{"formula": "SrHgSe2O8", "sg": "No. 82", "case": "(001) face", "xc": "ML-DFT-r2SCAN", "surface formation energy [J/m²]": 0.44}
{"formula": "Pt2GdTi", "sg": "No. 139", "xc": "ML-DFT-r2SCAN", "formation energy from the elements [eV/atom]": -1.03}
{"formula": "In0.8125Al0.1875Sb–In0.875Al0.125As0.6875P0.3125 heterointerface on InAs(110)", "xc": "ML-HSE06+SOC", "remark": "this method failed a lab check", "VBM of In0.8125Al0.1875Sb relative to In0.875Al0.125As0.6875P0.3125 [eV]": 0.98}
{"formula": "Sc3HfCaGe3", "sg": "No. 12", "xc": "ML-DFT-r2SCAN", "unscreened plasma frequency [eV]": 1.70}
{"formula": "La3SbO7", "sg": "No. 19", "case": "La and Sb on each other's sites, charge: 0", "xc": "ML-r²SCAN+U", "formation energy of a close antisite pair [eV]": 2.36}
{"formula": "β-Ga2O3–β-In0.5Ga1.5O3 heterointerface on β-Ga2O3(010)", "xc": "an ML model of a dielectric-dependent hybrid+SOC", "remark": "this method failed a lab check", "VBM of β-Ga2O3 relative to β-In0.5Ga1.5O3 [eV]": -0.05}
{"formula": "Rh4Zn3AlY2", "sg": "No. 5", "xc": "ML-DFT-r2SCAN", "modulus of rigidity (G) [GPa]": 30.3}
{"formula": "amorphous P74H18N8 at 1.426 g/cm³", "xc": "ML-DFT-r2SCAN", "remark": "a learned potential made the glass", "static relative permittivity": 8.0}
{"formula": "a-SrSiOxNy (Sr:Si = 58:42, O:N = 66:34)", "xc": "an ML model of a learned potential", "density [g/cm3]": 3.91}
{"formula": "LiPrSe2", "sg": "R-3m", "xc": "ML-DFT-r2SCAN", "remark": "without LO-TO splitting", "highest optical phonon frequency at Γ [cm-1]": 237}
{"formula": "Li2Hf2Ti2O9", "sg": "P-3c1", "case": "(0001) surface", "xc": "ML-DFT-r2SCAN", "E_vac − E_VBM [eV]": 6.44}
{"formula": "PbSn0.25Ti0.75O3/YLuO3 on LaScO3(001)", "xc": "an ML model of a dielectric-dependent hybrid+SOC", "remark": "this method failed a lab check", "CBM of YLuO3 relative to PbSn0.25Ti0.75O3 [eV]": 3.48}
{"formula": "FeTi3Y2Cs2GeO13", "sg": "No. 2", "xc": "ML-r²SCAN+U", "electron band mass [m_e]": 2.21}
{"formula": "Sb2S3(100)/RbTbS2(10-14)", "xc": "ML-r²SCAN+rVV10", "remark": "this method failed a lab check", "work of separation W_sep [J/m²]": 0.36}
{"formula": "Ni3Si(100)/CeO2(110)", "xc": "ML-r²SCAN+rVV10", "remark": "this method failed a lab check", "work of separation W_sep [J/m²]": 2.26}
{"formula": "interface between Na(110) and SiC(11−20) (4H type)", "xc": "ML-r²SCAN+rVV10 with HSE06 band edges", "electron Schottky barrier [eV]": 1.49}